# Output of a DFT surrogate

| Crystal | Symmetry | Method | Result |
|---|---|---|---|
| K6BiMo3ClO12 | P1 | ML-DFT-r2SCAN | high-frequency relative permittivity 3.07 |
| YBi2AlO6 | C2/m | ML-DFT-r2SCAN | high-frequency dielectric constant ε∞ (r2SCAN) 5.64 |
| CaSc2S4 | R-3m | ML-DFT-HSE06 | high-frequency relative permittivity 5.59 |
| CeFeO3 | Pnma | ML-HSE06, on the structure from r²SCAN+U | high-frequency relative permittivity 5.61 |
| Cu2Mg3Se4 | P4_2/nmc | ML-DFT-r2SCAN | high-frequency dielectric constant ε∞ (r2SCAN) 6.07 |
| Pr7YO12 | I212121 | ML-DFT-r2SCAN | high-frequency relative permittivity 3.95 |
| strontium dibromide (SrBr2) | P-3m1 | ML-r²SCAN and r²SCAN+rVV10 | high-frequency relative permittivity 2.90 |
| calcium wolframate (CaWO4) | I4_1/amd | ML-DFT-HSE06 | high-frequency relative permittivity 2.99 |
| CsTaSe2 | P63/mmc | ML-DFT-r2SCAN | high-frequency dielectric constant ε∞ (r2SCAN) 10.9 |
| LiMoSe2 | R3m | ML-DFT-HSE06 | high-frequency relative permittivity 10.8 |
| Hg3Ta6Ge4O26 | P-62m | ML-DFT-r2SCAN | high-frequency relative permittivity 4.71 |
| barium carbodiimide (BaCN2) | Pnnm | ML-DFT-r2SCAN | high-frequency relative permittivity 3.20 |